At the ML-PBEsol level, a (21-30) slab of TiTa$_3$C$_4$ (P-6m2, hexagonal) shows a surface energy per unit area of 3.05 J m-2.

At the ML-r2SCAN+rVV10 level, a (112) slab of NaAlSnTe$_4$ (I-4, tetragonal) shows a surface energy per unit area of 0.39 J m-2.

According to ML-r²SCAN, a (10-12) slab of ZrMoN$_2$ (P6$_3$/mmc, hexagonal) has a surface energy per unit area of 1.19 J m-2.

According to ML-r²SCAN, a (121) slab of TaReB (Ima2, orthorhombic) has a surface energy per unit area of 3.35 J m-2.

According to ML-r²SCAN, the (001) surface of Ir3W (Cmmm) has a surface energy per unit area of 2.98 J m-2.

According to ML-r2SCAN+rVV10, a (001) slab of CaSb$_3$S$_3$Br$_5$ (P1, triclinic) has a surface energy per unit area of 0.16 J m-2.

According to ML-r²SCAN, the (010) surface of ZrPdNi2 (Cmcm) has a surface energy per unit area of 2.06 J m-2.

According to ML-r2SCAN+rVV10, a (101) slab of Be$_3$Te$_2$Se (Cc, monoclinic) has a surface energy per unit area of 0.60 J m-2.